Estimates for ideal, clean interfaces

| compound | method | remark | work of separation [J/m²] |
|---|---|---|---|
| cubic TiC (100)/tetragonal MoSi2 (001) interface | ML-r2SCAN+rVV10 | - | 4.37 |
| hexagonal WC (10-11)/hexagonal NbSe2 (0001) interface | ML-r2SCAN+rVV10 | - | 1.93 |
| Nb(110) on Zr-ended SrZrO3(010) (orthorhombic perovskite structure) | ML-r2SCAN+rVV10 | this method failed a lab check: a work of adhesion's change between two substrates | 1.83 |
| trigonal GeO2 (10-10)/hexagonal InGaO3 (0001) interface | ML-r2SCAN+rVV10 | - | 2.42 |
| rhombohedral TlBiS2 (0001)/orthorhombic CaSO4 (001) interface | ML-r2SCAN+rVV10 | - | 0.23 |
| hexagonal ZrB2 (0001)/antifluorite Li2O (111) interface | ML-r2SCAN+rVV10 | this method failed a lab check: work of separation | 1.39 |
| orthorhombic Co2Si (001)/orthorhombic TiSi (110) interface | ML-r2SCAN+rVV10 | - | 4.31 |
| fcc Pd (111)/cubic InP (110) interface | ML-r2SCAN+rVV10 | this method failed a lab check: work of separation | 2.58 |
| Pm-3m HoTl(100) on I-4 ZnGa2Se4(100) | ML-r2SCAN+rVV10 | this method failed a lab check: work of separation | 2.13 |
| zircon-type ZrSiO4 (110)/cubic KBr (100) interface | ML-r2SCAN+rVV10 | - | 0.29 |
| Nb (110)/rock salt-structured BaO (110) interface | ML-r2SCAN+rVV10 | this method failed a lab check: a work of adhesion's change between two substrates | 1.71 |
| hexagonal NdGa2 (10-11)/bcc W (100) interface | ML-r2SCAN+rVV10 | - | 3.88 |
| body-centered tetragonal In (001)/tetragonal CdGeAs2 (110) interface | ML-r2SCAN+rVV10 | this method failed a lab check: work of separation | 0.86 |
| P6/mmm VB2(10-11) on R3m NiS(11-20) | ML-r2SCAN+rVV10 | - | 1.97 |
| Pnnm CrB4(100) on Fd-3m Si(100) | ML-r2SCAN+rVV10 | this method failed a lab check: work of separation | 3.92 |
| tetragonal CoPt (001)/fcc Pd (111) interface | ML-r2SCAN+rVV10 | - | 3.96 |
| zinc-blende AlSb (100)/tetragonal Sr2TiO4 (001) interface | ML-r2SCAN+rVV10 | - | 1.1 |
| trigonal PtSe2 (0001)/orthorhombic Cu2CdGeS4 (010) interface | ML-r2SCAN+rVV10 | this method failed a lab check: work of separation | 0.41 |
| C40 NbGe2 (10-11)/tetragonal Hf3Te2 (001) interface | ML-r2SCAN+rVV10 | - | 0.84 |
| cubic VH2 (111)/cubic Laves phase PrPt2 (110) interface | ML-r2SCAN+rVV10 | - | 2.44 |
| L10 NbIr (101)/rock-salt ErAs (100) interface | ML-r2SCAN+rVV10 | - | 2.53 |
| tetragonal Zr3Ge (100)/orthorhombic CaZrO3 (010) interface | ML-r2SCAN+rVV10 | this method failed a lab check: work of separation | 2.36 |
| cubic RuAl (100)/hexagonal Zr3Al3C5 (0001) interface | ML-r2SCAN+rVV10 | - | 4.88 |
| pyrite-type PdAs2 (110)/monoclinic CuAl (11-2) interface | ML-r2SCAN+rVV10 | - | 1.99 |
| fcc Ag (110)/tetragonal Nb5Se4 (100) interface | ML-r2SCAN+rVV10 | - | 0.78 |
| cubic TiW (100) [bcc (100)]/cubic ScS (100) interface | ML-r2SCAN+rVV10 | - | 1.99 |
| orthorhombic Sb2S3 (100)/monoclinic PbTi3O7 (100) interface | ML-r2SCAN+rVV10 | - | 0.55 |
| FeB-type ZrGe (001)/cubic ScB12 (110) interface | ML-r2SCAN+rVV10 | - | 2.8 |
| P-6m2 NbN(10-11) on P-3m1 CaI2(0001) | ML-r2SCAN+rVV10 | this method failed a lab check: work of separation | 0.59 |
| tetragonal HgCdTe2 (100) [zincblende (110)]/rhombohedral KPrO2 (0001) interface | ML-r2SCAN+rVV10 | - | 0.45 |
| cubic RbBr (110)/orthorhombic LaYO3 (001) interface | ML-r2SCAN+rVV10 | - | 0.5 |
| cubic FeNi3 (100)/cubic CsPbCl3 (100) interface | ML-r2SCAN+rVV10 | this method failed a lab check: work of separation | 1.28 |